Throughout this document, values are a machine-learned model's estimates of what the named functional would produce, not calculations or measurements. Some random noise has been added.

Density functional theory with surrogate r2SCAN+rVV10 puts the relaxed separation energy per unit area for an interface holding F impurities at 7.0e14 cm⁻² between Cu(001) and Al-terminated V₂AlC(0001) (remark: this method has passed no lab check, and failed one on pairs that react) at 1.2 J m⁻².
According to surrogate r2SCAN, the segregation energy (best interface site versus semiconductor bulk, negative values favour pile-up) for Ta at an interstitial site at the buried interface of VGe₂ (CrSi2 type)-covered SiGe(110) (remark: an idealized interface) equals about -2.3 eV.
Within surrogate HSE06, the E_bind (neutral pair from neutral constituents, > 0 is attractive) for Se_Ge-Si_Ge in diamond-cubic Ge (Fd-3m, no. 227) comes to about 0.0 eV.
Using surrogate r2SCAN+rVV10, we find that the impurity-modified work of separation for Ni₂Si(210) coated with Cu(111), with F at an areal density of 6.4 nm^-2 at the boundary (remark: this method has passed no lab check, and failed one on pairs that react) is 1.41 J m⁻².
For interstitial Hf in the interfacial region of La/Si(110) (remark: an idealized interface), the segregation energy (minimum dopant energy over interface sites minus its energy within the semiconductor) at the surrogate r2SCAN level of theory is -2.7 eV.
Surrogate r2SCAN | a layer of Pd(001) on a substrate of Pd-terminated PdCoO₂(0001) with Zr impurities at 6.1e14 cm⁻² sandwiched between them (remark: not checked against measurements) | relaxed work of adhesion | 3.3 J m⁻²
The surrogate r2SCAN+rVV10 result for the work of separation of the Ag(111)/Ti₅Si₃(10-10) stack with H impurities at 8.6e14 cm⁻² between the layers (remark: this method has passed no lab check, and failed one on pairs that react) is 1.50 J m⁻².
When a vacancy of Sr next to In on Sr's site in tetragonal SrTiO3 (I4/mcm) is treated with surrogate HSE06, the binding energy (positive if they attract) (between neutral defects) is 2.6 eV.
